crystal & symmetry & method & mean interband ε″ (800–2500 nm) \\
\hline
Ti5Al2 & Ibam & ML-r2SCAN meta-GGA & 41.2 \\
Au4CaSr8Ba3 & I4/mmm & ML-r2SCAN meta-GGA & 29.6 \\
In2NiSr2 & C2/m & ML-r2SCAN meta-GGA & 30.2 \\
CaRe9Ru50 & Pm & ML-r2SCAN meta-GGA & 72.6 \\
YAu4Sc2La & R-3m & ML-r2SCAN meta-GGA & 40.1 \\
Au7InCd9TiLa & P-3m1 & ML-r2SCAN meta-GGA & 55.1 \\
ScBiPd8Rh & R3m & ML-r2SCAN meta-GGA & 53.6 \\
VTi2Zr & P4/mmm & ML-r2SCAN meta-GGA & 37.5 \\
Ag4Pt & R-3m & ML-r2SCAN meta-GGA & 21.1 \\
La2Pt4BAs3 & P-4m2 & ML-r2SCAN meta-GGA & 25.6 \\
AuPt4P & C2/c & ML-r2SCAN meta-GGA & 44.4 \\
Bi2GaHf4Se & P-6m2 & ML-r2SCAN meta-GGA & 27.0 \\
V2Al2La2Ge2B5 & Amm2 & ML-r2SCAN meta-GGA & 24.7 \\
WHfYAs3 & P2_1/m & ML-r2SCAN meta-GGA & 20.2 \\
NdAl3Si2Ni9 & Amm2 & ML-r2SCAN meta-GGA & 45.9 \\
Sn7Ni3 & Im-3m & ML-r2SCAN meta-GGA & 64.3 \\
Y4Mg2Si4NiPt3Rh10 & I4/mmm & ML-r2SCAN meta-GGA & 42.1 \\
Sc4GePSe2 & P2/m & ML-r2SCAN meta-GGA & 4.8 \\
Pt2ZrHf2 & P4/mbm & ML-r2SCAN meta-GGA & 50.4 \\
Ga2Zn3Ba & C2/m & ML-r2SCAN meta-GGA & 36.2 \\
La4Al8Ge3Ru9 & P6/mmm & ML-r2SCAN meta-GGA & 35.5 \\
AuAgIr2Mg4 & R-3m & ML-r2SCAN meta-GGA & 38.0 \\
Ir2SnO7 & Immm & ML-r2SCAN meta-GGA & 15.6 \\
Al20W2Pr & C2/m & ML-r2SCAN meta-GGA & 71.4 \\
AlMgP & P3m1 & ML-r2SCAN meta-GGA & 5.5 \\
In2Au2PtSb2 & P-6m2 & ML-r2SCAN meta-GGA & 43.2 \\
Y3MgTe4 & Cmmm & ML-r2SCAN+rVV10 & 9.2 \\
Zn3CuCa2Ge4 & P-4m2 & ML-r2SCAN meta-GGA & 24.1 \\
HfZrPAl & R-3m & ML-r2SCAN meta-GGA & 34.2 \\
PtRu3Ti4 & Pmmm & ML-r2SCAN meta-GGA & 30.6 \\
V3CIn & Cmcm & ML-r2SCAN meta-GGA & 36.4 \\
Sn3Ir4AgCe2 & R-3m & ML-r2SCAN meta-GGA & 38.1 \\